Machine-learning estimates for possibly hypothetical materials

amorphous Si0.8Hf0.2O1.45N0.36 on an InGaAs2 substrate
functional: ML-r2SCAN with hybrid band edges
remark: a learned potential made the glass; this method failed a lab check
conduction band offset (Si0.8Hf0.2O1.45N0.36 minus InGaAs2): 3.86 eV

lead titanate–LaAl0.5Y0.5O3 heterointerface on a (001) SrTiO3 substrate
functional: an ML model of a dielectric-dependent hybrid with spin–orbit coupling
remark: this method failed a lab check
valence band discontinuity ΔE_v (positive if higher in PbTiO3): 1.26 eV

body-centered cubic Mo, dilute Hf impurity
functional: ML-r²SCAN
heat of solution ΔH_sol from the pure element: -0.46 eV

amorphous Si18Ga14Ge5Te63
functional: ML-HSE
remark: a learned potential made the glass
estimated band gap excluding tail states: 1.61 eV

barium magnesium sulfide Ba6MgS5 (C2/m), (10-1) slab
functional: ML-r²SCAN
surface formation energy: 0.34 J/m²

fcc gold (111) deposited on α-BiTaO4 (100), coincidence cell 2
functional: ML-r2SCAN+rVV10 with HSE06 band edges
remark: this method failed a lab check
barrier height Φ_Bn: 1.61 eV

ZrOs2 on GaAs(110)
functional: ML-r²SCAN
γ_int: 0.63 J/m²

MgZrGaN (Pmmm)
functional: ML-r²SCAN
heat of formation: -0.93 eV per atom

Si3Ge3S8 (C2)
functional: ML-HSE
estimated band-gap energy: 2.26 eV

yttrium indium oxide Y3InO (C2/m)
functional: ML-r²SCAN
heat of formation: -1.50 eV per atom

rhombohedral gallium oxide (0001) covered by bcc tantalum (110)
functional: ML-r2SCAN+rVV10
remark: this method failed a lab check
separation work: 2.43 J/m²

tetragonal Ir3Si (101) deposited on hexagonal tungsten diselenide (0001)
functional: ML-r2SCAN+rVV10 with HSE06 band edges
remark: this method failed a lab check
barrier height Φ_Bn: 0.67 eV